## SrCa3Y2Hf8Zn3Te6 (space group I4/mmm)
ML-GGA-PBEsol results
net moment: 0.00 μB per atom

## Hf6BaP6N2 (space group Fmmm)
ML-r²SCAN+rVV10 results
resistivity times mean free path: 32 ×10⁻¹⁶ Ω m²

## Y2Sr4PdP3 (space group Pnma)
ML-r²SCAN results
least unscreened plasma energy over polarisations: 0.6 eV

## CrAs3Se4S3 (space group P-42m)
ML-r²SCAN+rVV10 results
zero point energy: 34 meV/atom